Predictions of a model fitted to DFT for known or invented materials.

crystal, method, remark, n-type Schottky barrier [eV]
MgAu(100)/PbSe(110), ML-r2SCAN+rVV10 with HSE06 band edges, this method failed a lab check, -0.31
I41/amd Mo2N(001) on Fm-3m ThO2(111), ML-r2SCAN+rVV10 with HSE06 band edges, this method failed a lab check, 1.84
TiRe(111)/trigonal SiO2(01-11), ML-r2SCAN+rVV10 with HSE06 band edges, this method failed a lab check, 2.98
Co2FeSi(111)/KZnF3(110), ML-r2SCAN+rVV10 with HSE06 band edges, this method failed a lab check, 1.88